ML estimates for possibly hypothetical materials

crystal  symmetry  method  average linear thermal expansion coefficient at 300 K [×10⁻⁶ K⁻¹]
CaSe  F-43m  ML-r2SCAN  5